Approximate values from a learned model (not first-principles results).

| compound | symmetry | case | theory | result |
|---|---|---|---|---|
| Cd3MgTe4(100) surface | P-43m, #215 | - | ML-BEEF-vdW, on RPBE's structures | adsorption energy of O by BEEF-vdW 1.44 eV |
| Ti6Sn2Sb | P-62m | (10-10) surface | an ML model of the study of adsorption in HSE06 (starting from r²SCAN's structures) | adsorption energy of F by HSE06 -2.83 eV |